Surrogate-model predictions

Crystal	Symmetry	Case	Method	Result
polar orthorhombic hafnium oxide	Pca2₁	Ta_Hf–Fe_Hf center	ML-HSE06	binding energy of the complex for (Fe_Hf-Ta_Hf)⁰ from Fe_Hf⁻¹ + Ta_Hf⁺¹ (energy cost of separating the pair) 0.26 eV
4H-SiC	P63mc	Ag on C's site next to Ti on Si's site	ML-predicted HSE06	binding energy of the complex for (Ag_C-Ti_Si)⁰ from Ag_C⁰ + Ti_Si⁰ (energy cost of separating the pair) 1.14 eV
α-quartz silica	P3₂21	Cᵢ–Re_Si center	ML-HSE06	binding energy of the complex for neutral pair from neutral constituents (energy cost of separating the pair) 2.73 eV
diamond cubic silicon	Fd-3m	V_Si–Al_Si center	ML-predicted HSE06	binding energy of the complex for (Al_Si-V_Si)⁺¹ from Al_Si⁻¹ + V_Si⁺² (energy cost of separating the pair) 1.73 eV